Estimates only: a machine-learned model predicted what each named method would give, and no value below is a calculation or measurement. Some random noise has been added.

The ML-estimated HSE06 number for the pair dissociation energy (energy needed to split the neutral pair into isolated neutral defects) of Se on the Si sublattice and an extra Nb atom between lattice sites on neighbouring sites in Si (Fd-3m) is 0.8 eV.
Within the ML-estimated HSE06 approximation, the pair binding energy (energy of the isolated neutral defects minus that of the neutral pair) for Ag at a site normally held by Si directly beside Cd on a host lattice site in silicon takes the value 0.9 eV.
Note that the ML-estimated HSE06 binding energy (neutral pair relative to its separate neutral parts, positive if bound) for a single Ti interstitial paired with the P-on-Si substitution at nearest-neighbour distance in Si is about 0.5 eV.
The table lists the ML-estimated HSE06 pair binding energy (energy of the isolated neutral defects minus that of the neutral pair) for a complex of a single Mn interstitial and the B-on-Ge substitution at nearest-neighbour separation in Ge as 1.8 eV.
Note on silicon containing an extra Na atom between lattice sites attached to a cluster of one As substituted next to a vacancy (remark: all defects neutral): binding energy of the added interstitial with ML-estimated HSE06 is about 2.2 eV.
With the ML-estimated HSE06 functional, the binding energy (neutral pair relative to its separate neutral parts, positive if bound) for Cr occupying one Ge site immediately neighbouring an interstitial S atom in SiGe (F-43m) works out to about 1.6 eV.
The ML-estimated HSE06 functional places the defect-defect binding energy for one Fe atom in place of a host Si atom immediately neighbouring La on a host lattice site in silicon (remark: all defects neutral) at 1.77 eV.
Our ML-estimated HSE06 estimate of the binding energy (cost of moving the two defects far apart, all species neutral) for silicon containing a single Re atom replacing Si and Cl at a site normally held by Si as nearest neighbours is about 2.31 eV.
In the ML-estimated HSE06 description of an interstitial O atom trapped by a complex of one vacancy and four Bi on adjoining lattice sites in Si (remark: all defects neutral), the binding energy of the added interstitial is 0.8 eV.
The ML-estimated HSE06 number for the interstitial-to-cluster binding energy of an interstitial Cl atom held at a vacancy decorated with four In on adjacent substitutional sites in Si (Fd-3m) (remark: all defects neutral) is 3.8 eV.
The ML-estimated HSE06 result for the attachment energy (one extra neutral interstitial joining a neutral cluster, positive if bound) of the defect in silicon made by adding an extra S atom between lattice sites to a vacancy with one Ge on neighbouring lattice sites is about 4.99 eV.
The value we adopt for the ML-estimated HSE06 neutral-pair binding energy (positive when the pair is more stable than its separate neutral parts) of Si containing the Se_Si substitutional defect and interstitial Au as nearest neighbours is about 0.9 eV.
Entry for Co occupying one Si site in the first coordination shell of the Si monovacancy in SiGe (F-43m): ML-estimated HSE06 binding energy (energy released when two neutral defects form a neutral pair) = 0.6 eV.
If ML-estimated HSE06 is used for Ni at an interstitial site directly beside one Na atom in an interstitial position in Ge, the resulting binding energy (drop in energy from two distant neutral defects to one neutral pair) is 1.07 eV.
